Values estimated by a neural network for possibly hypothetical materials (not first-principles results).

| crystal | space group | case | theory | remark | result |
|---|---|---|---|---|---|
| Sr2Ag2Hg2Nb3O10 | Cmmm | (010) surface | ML-r2SCAN+rVV10 | - | electron work function 4.23 eV |
| junction between PbSnO₃ and AgTaO₃ grown on PbSnO₃(001) | - | - | an ML model of a dielectric-dependent hybrid with spin–orbit coupling | this method failed a lab check | hole barrier from PbSnO₃ into AgTaO₃ -0.01 eV |
| amorphous Ge₂₀Si₁₃Te₅₄S₁₃ | - | - | ML-r2SCAN+rVV10 | a learned potential made the glass | density ρ 4.58 g/cc |
| orthorhombic LaPd₂Al₃ | Cmcm | - | ML-r²SCAN | - | shear elastic modulus 52 GPa |
| hexagonal NaNbO₂Cl₂(11-22) slab | P6₃/mmc | from the bulk band edges | ML-r²SCAN | - | VBM depth below vacuum 8.02 eV |
| CaAg contact on In₂AsP(001) | - | - | ML-r2SCAN with HSE06 band edges | this method failed a lab check | n-SBH -0.44 eV |
| amorphous 86GeO₂–14HfO₂ (mol%) | - | - | ML-r2SCAN+rVV10 | a learned potential made the glass | tensile modulus 52.7 GPa |
| HoMg2 | I4/mmm | - | ML-r²SCAN | - | resistivity ρ at 300 K 18.8 μΩ cm |
| amorphous Sb₂₇Ge₁₀Se₆₃ | - | - | ML-r2SCAN with HSE06's shift | a learned potential made the glass; this method failed a lab check | estimated band gap energy by the Tauc method 1.56 eV |
| amorphous Ta90Ti10 oxide | - | - | ML-r²SCAN | a learned potential made the glass | static dielectric constant 20.0 |
| tetragonal La₅Bi₂NSe | P4/mmm | - | ML-r2SCAN+rVV10 | - | estimated energy gap 0.00 eV |
| monoclinic Sc₆GaSe₃S₂ | C2/m | - | ML-r2SCAN+rVV10 | - | K0 91 GPa |
| LaFe2SnO6 | P1 | - | ML-HSE | - | high-frequency dielectric constant 4.64 |
| amorphous AlO₀.₂₄₉N₀.₈₃₄ | - | - | ML-r²SCAN | a learned potential made the glass | static dielectric constant 10.0 |
| Ni6ZnAl8 | R-3 | (3-2-12) surface | an ML model of the study of adsorption in HSE06+D4 (starting from r2SCAN's structures) | - | energy change on sulfur adsorption using the HSE06 hybrid functional with Grimme's D4 dispersion -1.96 eV |
| Li2PbBaCl6 | R3 | - | ML-r2SCAN+rVV10 | - | CBM effective mass 1.48 m₀ |